Estimated by a model fitted to DFT

Q: What does ML-estimated r²SCAN+rVV10 give for CaO(100) with a Cs2TeCl6(100) overlayer?
A: The interface separation energy is 0.21 J m⁻².

Task: estimate the ML-estimated r²SCAN+rVV10 result for FePt(100) with a Co2Si(100) overlayer.
Answer: interface separation energy 5.12 J m⁻²

Task: estimate the ML-estimated r²SCAN+rVV10 result for Zr(10-10) with a TaIr3(100) overlayer.
Answer: interface separation energy 5.91 J m⁻²

Task: estimate the ML-estimated r²SCAN+rVV10 result for F-43m BN(111)B on R-3m RbSmSe2(0001).
Answer: interface separation energy 0.58 J m⁻²